Neural-network predictions for materials that may not exist (not calculations)

Formula & Functional & Remark & Ideal work of separation (W_sep) [J/m²] \\
\hline
rhombohedral CaCN₂(11-20) on an orthorhombic BaPdS₂(110) substrate & ML-r2SCAN+rVV10 & this method failed a lab check & 0.61 \\
tetragonal TaO₂(110) on a tetragonal MgF₂(100) substrate & ML-r2SCAN+rVV10 & this method failed a lab check & 1.19 \\
rhombohedral Sb(0001) on a rhombohedral Sr₃P₂O₈(0001) substrate & ML-r2SCAN+rVV10 & this method failed a lab check & 0.29 \\
P-3m1 Ho2O2Se(0001) on P6322 CaTa4O11(11-20) & ML-r2SCAN+rVV10 & this method failed a lab check & 1.69 \\
hexagonal C(0001) on a tetragonal Cu₂CdSnS₄(001) substrate & ML-r2SCAN+rVV10 & this method failed a lab check & 0.34 \\
cubic AgBr(110) on a cubic Si(111) substrate, lattice match 3 & ML-r2SCAN+rVV10 & this method failed a lab check & 1.63 \\
bcc Li(100) on an orthorhombic PbCl₂(100) substrate & ML-r2SCAN+rVV10 & this method failed a lab check & 1.23 \\
tetragonal InGaSb₂(100) [zincblende (110)] on a monoclinic HfSe₃(001) substrate & ML-r2SCAN+rVV10 & this method failed a lab check & 0.25 \\
spinel MgIn₂S₄(100) on a Ruddlesden-Popper Ca₃Ti₂O₇(100) substrate & ML-r2SCAN+rVV10 & this method failed a lab check & 0.86 \\
tetragonal Y₂BiO₂(001) on an orthorhombic Ge₂ON₂(110) substrate & ML-r2SCAN+rVV10 & this method failed a lab check & 2.88 \\
cubic BaF₂(111) on a cubic InSb(110) substrate & ML-r2SCAN+rVV10 & this method failed a lab check & 0.35 \\
tetragonal Nb₃B₂(100) on a cubic CaS(100) substrate & ML-r2SCAN+rVV10 & this method failed a lab check & 1.42 \\
Heusler Co₂MnGe(111) on a hcp Os(0001) substrate & ML-r2SCAN+rVV10 & this method failed a lab check & 5.00 \\
Fm-3m Ir(111) on F-43m GaAs(110) & ML-r2SCAN+rVV10 & this method failed a lab check & 2.60 \\
orthorhombic Ir₂Si(001) on a hexagonal Ta₂GaC(0001) substrate & ML-r2SCAN+rVV10 & this method failed a lab check & 5.49 \\
antifluorite Na₂Te(110) on a cubic BaS(100) substrate & ML-r2SCAN+rVV10 & this method failed a lab check & 0.42 \\
cubic OsSi(100) on an orthorhombic Pb₃O₄(110) substrate & ML-r2SCAN+rVV10 & this method failed a lab check & 1.83 \\
zinc-blende ZnTe(100) on a hexagonal NbN(10-11) substrate, lattice match 2 & ML-r2SCAN+rVV10 & this method failed a lab check & 2.19 \\
bcc W(110) on a cubic KTaO₃(110) substrate & ML-r2SCAN+rVV10 & this method failed a lab check & 1.78 \\
Fm-3m ScS(100) on Fdd2 Ba3P4(110) & ML-r2SCAN+rVV10 & this method failed a lab check & 0.62 \\
TiSi₂(111) (Fddd) on a rhombohedral SrNiF₆(11-20) substrate & ML-r2SCAN+rVV10 & this method failed a lab check & 2.64 \\
fcc Pt(100) on a tetragonal InGaSb₂(112) [zincblende (110)] substrate & ML-r2SCAN+rVV10 & this method failed a lab check & 3.04 \\
cubic MgPd(110) on a rock-salt LiF(100) substrate & ML-r2SCAN+rVV10 & this method failed a lab check & 0.32 \\
tetragonal GeO₂(101) on a trigonal CaMg₂N₂(0001) substrate & ML-r2SCAN+rVV10 & this method failed a lab check & 1.57 \\
cubic ErSb(100) on a tetragonal ZrAl₃(001) substrate, lattice match 2 & ML-r2SCAN+rVV10 & this method failed a lab check & 1.68 \\
P63/mmc MoTe2(0001) on Fm-3m Ni(111) & ML-r2SCAN+rVV10 & this method failed a lab check & 1.45 \\
tetragonal SrS₂(001) on a rhombohedral Sb₂Te₂Se(0001) substrate & ML-r2SCAN+rVV10 & this method failed a lab check & 0.27 \\
P42/mnm V8N(100) on R-3 Y6WO12(01-12) & ML-r2SCAN+rVV10 & this method failed a lab check & 2.28 \\
cubic TiC(100) on a cubic NaBr(100) substrate & ML-r2SCAN+rVV10 & this method failed a lab check & 0.35 \\
monoclinic Ga₂O₃(100) on a TiSi₂(021) (Cmcm) substrate & ML-r2SCAN+rVV10 & this method failed a lab check & 0.88 \\
Fm-3m VN(100) on I4/mmm Ba4Sb2O(001) & ML-r2SCAN+rVV10 & this method failed a lab check & 0.74 \\
C2/c CaAl4O7(110) on P-3m1 CaCd2As2(0001), fit 2 & ML-r2SCAN+rVV10 & this method failed a lab check & 1.22 \\